Estimated by a model fitted to DFT

- Nb(110) on Li3PO4(110) (lithiophosphate structure): ML-predicted r²SCAN+rVV10 (remark: this method failed a lab check: a work of adhesion's change between two substrates) reversible work per unit area to separate the interface into two free surfaces 0.72 J/m^2
- Si₂N₂O(010)/Fe(110) interface: ML-predicted r²SCAN+rVV10 (remark: this method failed its lab check) reversible work per unit area to separate the interface into two free surfaces 2.69 J/m^2
- P63/mmc NiSb(10-11) on Cmcm ScGe(010): ML-predicted r²SCAN+rVV10 work per unit area to separate the interface into two free surfaces 2.39 J/m^2
- Im-3m K(110) on Cmcm ScGe2(001): ML-predicted r²SCAN+rVV10 work per unit area to separate the interface into two free surfaces 0.87 J/m^2
- Fm3̄m Th(111)/F4̄3m BAs(110): ML-predicted r²SCAN+rVV10 (remark: this method failed a lab check: work of separation) work per unit area to separate the interface into two free surfaces 2.83 J/m^2
- Pnma LaYO₃(001)/Fd3̄m ZnRh₂O₄(110): ML-predicted r²SCAN+rVV10 work per unit area to separate the interface into two free surfaces 2.77 J/m^2
- Pnma TiSi(001) on P-3m1 SrMg2Bi2(0001): ML-predicted r²SCAN+rVV10 (remark: this method failed a lab check: work of separation) work per unit area to separate the interface into two free surfaces 1.2 J/m^2
- P6₃/mmc Ti₂GaN(0001)/P6₃mc AlN(0001)A: ML-predicted r²SCAN+rVV10 (remark: this method failed a lab check: work of separation) work per unit area to separate the interface into two free surfaces 4.46 J/m^2
- Pm3̄m NdB₆(111)/P6₃/mmc InGaO₃(0001): ML-predicted r²SCAN+rVV10 (remark: this method failed a lab check: work of separation) work per unit area to separate the interface into two free surfaces 1.49 J/m^2
- Pm3̄m Ti₃InN(100)/F4̄3m InSb(100): ML-predicted r²SCAN+rVV10 (remark: this method failed a lab check: work of separation) work per unit area to separate the interface into two free surfaces 2.11 J/m^2
- Pm3̄n Nb₃Ge(110)/Pbcn Mo₂C(010): ML-predicted r²SCAN+rVV10 work per unit area to separate the interface into two free surfaces 5.38 J/m^2
- R3̄c TeO₃(011̄2)/R3̄c Cr₂O₃(101̄1): ML-predicted r²SCAN+rVV10 work per unit area to separate the interface into two free surfaces 2.44 J/m^2
- Fd3̄m YRh₂(111)/Cmce Ga(100): ML-predicted r²SCAN+rVV10 work per unit area to separate the interface into two free surfaces 3.19 J/m^2
- Fm-3m Rh(110) on P63/mmc Ti2AlN(10-10): ML-predicted r²SCAN+rVV10 work per unit area to separate the interface into two free surfaces 3.42 J/m^2
- I4/mmm Bi₂O₂Se(103)/Fm3̄m Na₂O(110): ML-predicted r²SCAN+rVV10 work per unit area to separate the interface into two free surfaces 0.99 J/m^2
- Cmcm ScSi(010)/P6₃/mmc SrCuAs(101̄0): ML-predicted r²SCAN+rVV10 (remark: this method failed a lab check: work of separation) work per unit area to separate the interface into two free surfaces 1.45 J/m^2